Output of a DFT surrogate for real and hypothetical materials (not calculations).

Q: What does ML-r²SCAN+U give for monoclinic MgFe$_2$(AsO$_4$)$_2$(OH)$_2$ in P2$_1$/c?
A: The energy by which FM order is favored over the best competing order is -47 meV per magnetic atom.

Task: estimate the ML-r²SCAN+U result for rhombohedral AgCu$_3$Fe$_4$O$_{12}$ in R3.
Answer: energy by which FM order is favored over the best competing order -97 meV per magnetic atom

Q: What does ML-r²SCAN+U give for orthorhombic CdMnGeO$_4$ in Imma?
A: The energy by which FM order is favored over the best competing order is -16 meV per magnetic atom.

Q: What does ML-r²SCAN give for Ag2CeO4 in Fddd?
A: The energy by which FM order is favored over the best competing order is -6 meV per magnetic atom.

Q: What does ML-r²SCAN+U give for monoclinic YMoO$_4$ in P2/c?
A: The energy by which FM order is favored over the best competing order is -2 meV per magnetic atom.

Q: What does ML-r²SCAN+U give for orthorhombic Sr$_3$FeSi$_2$O$_8$ in Pmc2$_1$?
A: The energy by which FM order is favored over the best competing order is -1 meV per magnetic atom.

Q: What does ML-r²SCAN give for tetragonal Ni$_{47}$CoGa$_{16}$ in I4/mmm?
A: The energy by which FM order is favored over the best competing order is 5 meV per magnetic atom.

Task: estimate the ML-r²SCAN result for LiFePt4Al6 in P-3m1.
Answer: energy by which FM order is favored over the best competing order -24 meV per magnetic atom